According to ML-r2SCAN with hybrid band edges, an a-Al0.9Ga0.1O1.5/MoTe2 monolayer stack (remark: a learned potential made the glass; this method failed a lab check) has a CBO (Al0.9Ga0.1O1.5 relative to MoTe2) of 1.20 eV.
According to ML-r2SCAN with hybrid band edges, an a-Hf0.9Zn0.1O1.9/GaN stack (remark: a learned potential made the glass; this method failed a lab check) has a CBO (Hf0.9Zn0.1O1.9 relative to GaN) of 1.80 eV.
At the ML-r2SCAN with hybrid band edges level, an a-Hf0.8P0.2O2.1/GaN stack (remark: a learned potential made the glass; this method failed a lab check) shows a CBO (Hf0.8P0.2O2.1 relative to GaN) of 2.48 eV.
At the ML-r2SCAN with hybrid band edges, after melting in r2SCAN level, an a-La2O3/InGaAs2 stack (remark: this method failed a lab check) shows a CBO (La2O3 relative to InGaAs2) of 2.70 eV.
According to ML-r2SCAN with hybrid band edges, an a-CaGeO3/GaSb stack (remark: a learned potential made the glass; this method failed a lab check) has a CBO (CaGeO3 relative to GaSb) of 1.47 eV.
According to ML-r2SCAN with hybrid band edges, an a-Pr0.6Si0.4O1.24N0.31/4H-SiC stack (remark: a learned potential made the glass; this method failed a lab check; 4f levels left out) has a CBO (Pr0.6Si0.4O1.24N0.31 relative to 4H-SiC) of 1.02 eV.
According to ML-r2SCAN with hybrid band edges, an a-Ta0.6Sc0.4O2.1/SiGe stack (remark: a learned potential made the glass; this method failed a lab check) has a CBO (Ta0.6Sc0.4O2.1 relative to SiGe) of 1.36 eV.
According to ML-r2SCAN with hybrid band edges, an a-Al0.9Mg0.1O1.45/GaN stack (remark: a learned potential made the glass; this method failed a lab check) has a CBO (Al0.9Mg0.1O1.45 relative to GaN) of 2.46 eV.